Surrogate-model predictions

Formula  Case  Functional  Binding energy, neutral complex from neutral partners [eV]
4H-SiC  complex of a N_C substitution and a copper atom at an interstitial site  ML-estimated HSE06  1.62